Machine-learning estimates, not calculations

formula; functional; remark; result
rhombohedral MoB2(10-14)/hexagonal Ni3N(0001) stack; estimated r²SCAN+rVV10; -; interface separation energy 4.19 J/m2
Fm-3m ScSe(100) on I-42d CdSnAs2(100); estimated r²SCAN+rVV10; this method failed a lab check: work of separation; interface separation energy 0.68 J/m2
orthorhombic FeB(001)/trigonal SrGeTeO6(11-20) stack; estimated r²SCAN+rVV10; this method failed a lab check: work of separation; interface separation energy 2.93 J/m2
cubic HoTl(100)/cubic Co2FeAl(100) stack; estimated r²SCAN+rVV10; -; interface separation energy 3.8 J/m2
cubic RbBr(100)/tetragonal Cu2WS4(001) stack; estimated r²SCAN+rVV10; -; interface separation energy 0.17 J/m2
tetragonal Pa(110)/orthorhombic BaSiO3(001) stack; estimated r²SCAN+rVV10; this method failed a lab check: work of separation; interface separation energy 1.35 J/m2
cubic Ac(111)/cubic ScRh3(111) stack; estimated r²SCAN+rVV10; -; interface separation energy 3.21 J/m2
cubic Nb(110)/tetragonal BaWO4(001) stack; estimated r²SCAN+rVV10; this method failed a lab check: work of separation; interface separation energy 1.42 J/m2
cubic HoRh(100)/rhombohedral AlF3(01-12) stack; estimated r²SCAN+rVV10; this method failed a lab check: work of separation; interface separation energy 1.28 J/m2
Pm-3m HoRh(111) on P63/mcm Hf5Ge3(0001); estimated r²SCAN+rVV10; -; interface separation energy 4.36 J/m2
cubic Co(100)/cubic GaAs(110) stack; estimated r²SCAN+rVV10; this method failed a lab check: work of separation; interface separation energy 2.44 J/m2
Pbcn W2C(010) on I4/m Ti5Se4(110); estimated r²SCAN+rVV10; -; interface separation energy 2.7 J/m2
cubic BaNbO3(111)/hexagonal WS2(0001) stack; estimated r²SCAN+rVV10; this method failed a lab check: work of separation; interface separation energy 1.41 J/m2
hexagonal Ti3AlC2(0001)/orthorhombic Cu3Al(100) stack; estimated r²SCAN+rVV10; -; interface separation energy 4.11 J/m2
orthorhombic Mo2C(111)/hexagonal AuSn(10-10) stack; estimated r²SCAN+rVV10; -; interface separation energy 2.64 J/m2
tetragonal ZnGa2Te4(100)/rhombohedral CuRhO2(10-11) stack; estimated r²SCAN+rVV10; -; interface separation energy 1.39 J/m2
hexagonal ScB2(11-20)/hexagonal LaCu2(0001) stack; estimated r²SCAN+rVV10; -; interface separation energy 3.24 J/m2
hexagonal Al5C3N(0001)/cubic KMgF3(100) stack; estimated r²SCAN+rVV10; -; interface separation energy 0.73 J/m2
orthorhombic YGe(111)/cubic Ni3Ge(100) stack; estimated r²SCAN+rVV10; -; interface separation energy 3.74 J/m2
Sb(0001) on Nb2C(01−11); estimated r²SCAN+rVV10; this method has passed no lab check, and failed one on pairs that react; work of interfacial separation per unit area 1.54 J/m2
tetragonal HfSiS(001)/hexagonal AlB2(0001) stack; estimated r²SCAN+rVV10; -; interface separation energy 0.82 J/m2
rhombohedral NiS(11-20)/orthorhombic Sr2Si(100) stack; estimated r²SCAN+rVV10; this method failed a lab check: work of separation; interface separation energy 1.98 J/m2
hexagonal ZrNi3(10-10)/cubic Ag(111) stack; estimated r²SCAN+rVV10; -; interface separation energy 2.96 J/m2
cubic Co2MnSi(110)/cubic LaMg(110) stack; estimated r²SCAN+rVV10; -; interface separation energy 2.89 J/m2
Fd-3m SrPd2(100) on I-42d ZnGeP2(110); estimated r²SCAN+rVV10; this method failed a lab check: work of separation; interface separation energy 2 J/m2
P-6m2 NbN(10-11) on Cmcm CaAg(010); estimated r²SCAN+rVV10; -; interface separation energy 1.8 J/m2
rhombohedral RbDyS2(10-14)/tetragonal AgAlTe2(110) stack; estimated r²SCAN+rVV10; -; interface separation energy 0.57 J/m2
Al3Sc(111) on NiSi(111); estimated r²SCAN+rVV10; this method has passed no lab check, and failed one on pairs that react; work of interfacial separation per unit area 2.85 J/m2
Pt(001) on Ta2B(101); estimated r²SCAN+rVV10; this method has passed no lab check, and failed one on pairs that react; work of interfacial separation per unit area 5.97 J/m2
Ta(110) on Ti-terminated TiB2(0001); estimated r²SCAN+rVV10; this method has passed no lab check, and failed one on pairs that react; work of interfacial separation per unit area 5.16 J/m2
K(110) on BeAl2O4(101); estimated r²SCAN+rVV10; this method failed a lab check: a work of adhesion's change between two substrates; work of interfacial separation per unit area 0.75 J/m2
I4/mmm Y2BiO2(103) on Pmmn CrSBr(001); estimated r²SCAN+rVV10; this method failed a lab check: work of separation; interface separation energy 0.4 J/m2